| compound | space group | theory | Abbe number (ν_d) |
|---|---|---|---|
| SnBiCsO₄ | No. 11 | ML-r²SCAN shifted to the HSE06 gap | 24 |
| Sr2CeS4 | Pbam | ML-r²SCAN shifted to the HSE06 gap | 7 |